# Values estimated by a neural network for possibly hypothetical materials

We ran ML-DFT (r2SCAN) on intermetallic SrLa₄Cu₅ (#123) and found that its lowest of the three principal unscreened plasma energies is 3.5 eV.
When the strontium calcium ruthenium nitride Sr₄Ca₃Ru₃N₂ (#65) is calculated with ML-DFT (r2SCAN), the lowest of the three principal unscreened plasma energies is 1.6 eV.
When intermetallic Zr₄AlGa₃Au₂₄ (#121) is calculated with ML-DFT (r2SCAN), the lowest of the three principal unscreened plasma energies is 2.4 eV.
We ran ML-DFT (r2SCAN) on the magnesium silver silicide MgAg₄Si (#12) and found that its lowest of the three principal unscreened plasma energies is 5.7 eV.
We ran ML-DFT (r2SCAN) on intermetallic Ca₈Ag₂Sr (#12) and found that its lowest of the three principal unscreened plasma energies is 2.7 eV.
We ran ML-DFT (r2SCAN) on Pd₈Ge₂Se (#12) and found that its lowest of the three principal unscreened plasma energies is 3.3 eV.
We ran ML-DFT (r2SCAN) on intermetallic Mg₄NiAg₃ (#123) and found that its lowest of the three principal unscreened plasma energies is 6.9 eV.
We ran ML-DFT (r2SCAN) on La2Zn6Ga7Cu23 (Fmmm) and found that its lowest of the three principal unscreened plasma energies is 4.2 eV.
When the zirconium magnesium nitride Zr₂MgN (#63) is calculated with ML-DFT (r2SCAN), the lowest of the three principal unscreened plasma energies is 2.3 eV.
When Co3Pd2Ta2 (C2/m) is calculated with ML-DFT (r2SCAN), the lowest of the three principal unscreened plasma energies is 2.5 eV.
We ran ML-DFT (r2SCAN) on the calcium tin germanide CaSnGe (#62) and found that its lowest of the three principal unscreened plasma energies is 1.9 eV.
We ran ML-DFT (r2SCAN) on HfZr₄In₁₆Co₃Ni (#6) and found that its lowest of the three principal unscreened plasma energies is 1.6 eV.
When intermetallic Ti₂TaW (#74) is calculated with ML-DFT (r2SCAN), the lowest of the three principal unscreened plasma energies is 4.3 eV.
We ran ML-DFT (r2SCAN) on intermetallic La₈Ir₄Au (#166) and found that its lowest of the three principal unscreened plasma energies is 2.3 eV.
When Sc3Zn11 (Immm) is calculated with ML-DFT (r2SCAN), the lowest of the three principal unscreened plasma energies is 3.8 eV.
When intermetallic BaIr₂Ga (#166) is calculated with ML-DFT (r2SCAN), the lowest of the three principal unscreened plasma energies is 1.1 eV.
When intermetallic Al₅Zn₆Fe₄Pt₁₅ (#123) is calculated with ML-DFT (r2SCAN), the lowest of the three principal unscreened plasma energies is 3.3 eV.
When intermetallic Ti₂Pd₂Au (#127) is calculated with ML-DFT (r2SCAN), the lowest of the three principal unscreened plasma energies is 2.8 eV.
When the lanthanum platinum silicide LaPt₃Si₂ (#12) is calculated with ML-DFT (r2SCAN), the lowest of the three principal unscreened plasma energies is 2.1 eV.
We ran ML-DFT (r2SCAN) on La5Au4Zn (P4/mmm) and found that its lowest of the three principal unscreened plasma energies is 4.1 eV.
When the lanthanum tantalum germanide LaTa₄Ge₂ (#65) is calculated with ML-DFT (r2SCAN), the lowest of the three principal unscreened plasma energies is 2.8 eV.
When intermetallic Y₂Ru₃Sr (#166) is calculated with ML-DFT (r2SCAN), the lowest of the three principal unscreened plasma energies is 2.4 eV.
We ran ML-DFT (r2SCAN) on intermetallic Mn₂V₆Ga₄Co₃ (#15) and found that its lowest of the three principal unscreened plasma energies is 1.5 eV.
We ran ML-r2SCAN+rVV10 on Np₆PtAs₂Se₃ (#12) and found that its lowest of the three principal unscreened plasma energies is 1.3 eV.